Estimates for ideal, clean interfaces

surrogate r2SCAN+rVV10 predicts that Re(0001) on TaN(001) (rock salt structure) (remark: this method has passed no lab check, and failed one on pairs that react) has an interfacial cleavage energy of 3.84 J/m^2.